Estimates from a network trained on simulations for possibly hypothetical materials (not simulated directly).

Calculations on a Sn atom occupying a Te lattice site in In$_2$AgCsTe$_4$ (space group #152) (Δμ at the growth limit of lowest defect ΔH$_f$) with ML-r²SCAN with HSE06 band edges (remark: further charges may be stable) yield a formation energy with the Fermi level at midgap of 1.6 eV.

With an ML model of the study of a defect (r²SCAN+rVV10, against HSE06's band edges), we obtain for a Eu atom occupying an Ag lattice site in AgBaP (space group #194) (remark: further charges may be stable) an E$_{form}$ (mid-gap Fermi level, growth conditions favoring the defect) of 1.5 eV.

Calculations on Sr on Rb's site in FrRbTe (space group Pnma) (in the growth that favours it most) with ML-r²SCAN with HSE06 band edges (remark: further charges may be stable) yield a formation energy with the Fermi level at midgap of -0.4 eV.

With an ML model of the study of a defect (r²SCAN, against HSE06's band edges), we obtain for a vacancy on the N sublattice in AlYN$_2$ (space group #62) (remark: further charges may be stable) an E$_{form}$ (mid-gap Fermi level, growth conditions favoring the defect) of -0.1 eV.

With ML-r²SCAN with HSE06 band edges, we obtain for Ag vacancy in Ag2TiO3 (space group Cmc21) (in the growth that favours it most) (remark: further charges may be stable) a formation energy with the Fermi level at midgap of 0.7 eV.

With ML-r²SCAN+rVV10 with HSE06 band edges, we obtain for a vacancy on the Sr sublattice in GaSr$_3$Sb$_3$ (space group #64) (Δμ at the growth limit of lowest defect ΔH$_f$) (remark: further charges may be stable) a formation energy with the Fermi level at midgap of 1.8 eV.

With ML-r²SCAN with HSE06 band edges, we obtain for a vacancy on the Li sublattice in IrMgLiH$_6$ (space group #215) (Δμ at the growth limit of lowest defect ΔH$_f$) (remark: further charges may be stable) a formation energy with the Fermi level at midgap of 1.1 eV.

Calculations on the H interstitial in HgAg$_2$K$_4$Te$_2$Cl$_{16}$ (space group #198) with an ML model of the study of a defect (r²SCAN+rVV10, against HSE06's band edges) (remark: further charges may be stable) yield an E$_{form}$ (mid-gap Fermi level, growth conditions favoring the defect) of 0.9 eV.

Calculations on Al on As's site in GaAs (space group F-43m) with an ML model of the study of a defect (r²SCAN, against HSE06's band edges) (remark: further charges may be stable) yield an E$_{form}$ (mid-gap Fermi level, growth conditions favoring the defect) of 1.9 eV.

Calculations on a S atom occupying a Se lattice site in Mg$_2$P$_2$Se$_6$ (space group #148) (Δμ at the growth limit of lowest defect ΔH$_f$) with ML-r²SCAN+rVV10 with HSE06 band edges (remark: further charges may be stable) yield a formation energy with the Fermi level at midgap of 0.0 eV.

With ML-r²SCAN with HSE06 band edges, we obtain for interstitial N in LaLi$_3$N$_2$ (space group #206) (Δμ at the growth limit of lowest defect ΔH$_f$) (remark: further charges may be stable) a formation energy with the Fermi level at midgap of 1.7 eV.

With an ML model of the study of a defect (r²SCAN, against HSE06's band edges), we obtain for a Zr atom occupying an Y lattice site in HgY$_2$O$_4$ (space group #62) (remark: further charges may be stable) an E$_{form}$ (mid-gap Fermi level, growth conditions favoring the defect) of 0.0 eV.